Learned estimates of DFT results for materials that may not exist:

Calculations on FrKO2 (C2/c) with ML-r2SCAN+rVV10 shifted to the HSE06 gap yield an onset of direct absorption at 10 per μm of 4.76 eV.